This document contains no calculations or measurements, only machine-learned estimates of what each named method would give. Some random noise has been added.

Turning to Si (Fd-3m) containing an extra S atom between lattice sites attached to a cluster of two Bi substituted next to a vacancy, the ML-HSE06 interstitial detachment energy (cost of moving the added interstitial far from the cluster, all species neutral) amounts to about 3.18 eV.
[ML-r2SCAN] The relaxed work of separation (impurity left on the energetically preferred surface) for a film of Cr(110) on C-ended tungsten carbide-type WC(0001) with 13.7 atoms/nm² of Zr at the interface (remark: not checked against measurements) is about 4.9 J/m².
Q: What is the ML-HSE06 pair binding strength (energy by which the neutral pair lies below its separate neutral constituents) for a single Zn interstitial and an interstitial Pt atom side by side in Si (Fd-3m)? A: about 0.9 eV.
For a system consisting of Ru substituting for Si and the F interstitial on neighbouring sites in SiGe, ordered as zinc blende (the real alloy is random), the ML-HSE06 complex binding energy (sum of the two neutral formation energies minus that of the neutral pair) is about 0.8 eV.
When the O_i defect where TaC meets Si(110) (remark: an idealized interface) is treated with ML-r2SCAN, the segregation energy (energy change on moving the dopant from inside the semiconductor to its most stable interface site) is -0.5 eV.
